Machine-learning estimates, not calculations

With estimated HSE06, we obtain for the Li_{Al}–Y_{Al} pair in sapphire (Al₂O₃) (remark: shallow levels aren't counted) an acceptor ionization energy (0/-) of 1.4 eV.

With ML-estimated HSE06, we obtain for the Ba_{Hf}–Mn_{Hf} pair in monoclinic HfO₂ (remark: shallow levels aren't counted) an acceptor ionization energy (0/-) of 1.6 eV.

With ML-predicted HSE06, we obtain for the As_{Ga}–Clᵢ pair in monoclinic Ga₂O₃ (remark: shallow levels aren't counted) an E(+/0) - E_VBM of 2.94 eV.